RbBaZrMoF11 (P1) by ML-r2SCAN+U (remark: without LO-TO splitting) → top zone-centre optical mode 633 1/cm
CsCuMoS4 (I-4) by ML-r²SCAN (remark: without LO-TO splitting) → top zone-centre optical mode 469 1/cm
LuBaBe2O5 (Cc) by ML-r²SCAN (remark: without LO-TO splitting) → top zone-centre optical mode 997 1/cm
BiAsSe3 (P2/m) by ML-r2SCAN+rVV10 (remark: without LO-TO splitting) → top zone-centre optical mode 225 1/cm
B3AsO6 (C2/c) by ML-r²SCAN (remark: without LO-TO splitting) → top zone-centre optical mode 1521 1/cm
Tl8BaSnTe6 (I4/m) by ML-r2SCAN+rVV10 (remark: without LO-TO splitting) → top zone-centre optical mode 117 1/cm
FrMgBr3 (P63/mmc) by ML-r2SCAN+rVV10 (remark: without LO-TO splitting) → top zone-centre optical mode 301 1/cm
La3VSnIr2O5 (P1) by ML-r²SCAN (remark: without LO-TO splitting) → top zone-centre optical mode 571 1/cm
Al4MgZr3O12 (P21/c) by ML-r2SCAN+U (remark: without LO-TO splitting) → top zone-centre optical mode 792 1/cm
SnTi3O8 (P2/c) by ML-HSE (remark: without LO-TO splitting) → top zone-centre optical mode 837 1/cm
LaInS2 (P21/m) by ML-r2SCAN+rVV10 (remark: without LO-TO splitting) → top zone-centre optical mode 289 1/cm
Pd2Ta3 (R-3m) by ML-r2SCAN+rVV10 (remark: without LO-TO splitting) → top zone-centre optical mode 215 1/cm